Estimated by a model fitted to DFT

a HoRh(110)/ThNi2(10-11) stack was studied in surrogate r²SCAN+rVV10, where its work of interfacial separation equals 2.78 J/m^2.

P63/mmc Mg(10-10) on Pnma Ni3B(001) was studied in surrogate r²SCAN+rVV10, where its work of interfacial separation equals 3.71 J/m^2.

P-3m1 NiTe2(0001) on Pm-3n Nb3Sn(111) was studied in surrogate r²SCAN+rVV10, where its work of interfacial separation equals 2.41 J/m^2.

a Hf5Ge3(10-10)/hexagonal La(0001) stack was studied in surrogate r²SCAN+rVV10, where its work of interfacial separation equals 2.63 J/m^2.

Within surrogate r²SCAN+rVV10, P63mc KSnAs(10-10) on P63/mmc BaAgP(10-10) is found to have a work of interfacial separation of 0.68 J/m^2.

P63/mmc Ti(0001) on P63/m Nb3Te4(10-10) was studied in surrogate r²SCAN+rVV10, where its work of interfacial separation equals 2.5 J/m^2.

Within surrogate r²SCAN+rVV10, Pnma IrSi(101) on P63/mmc Zr2InN(0001) is found to have a work of interfacial separation of 4.64 J/m^2.

Within surrogate r²SCAN+rVV10, Immm Nb3B4(001) on P212121 Ag2SiO3(010) (remark: this method failed a lab check: work of separation) is found to have a work of interfacial separation of 2.73 J/m^2.

Fe(110)/Sr-terminated SrSnO3(010) was studied in surrogate r²SCAN+rVV10 (remark: this method failed a lab check: a work of adhesion's change between two substrates), where its work of separation (WoS) equals 1.34 J/m^2.

a ScGe(111)/MnIr(110) stack was studied in surrogate r²SCAN+rVV10, where its work of interfacial separation equals 3.52 J/m^2.

I-4 ZnGa2S4(100) on F-43m CuCl(100) was studied in surrogate r²SCAN+rVV10, where its work of interfacial separation equals 1.06 J/m^2.

Within surrogate r²SCAN+rVV10, an Ir3Ge7(100)/LaP(100) stack (remark: this method failed a lab check: work of separation) is found to have a work of interfacial separation of 1.55 J/m^2.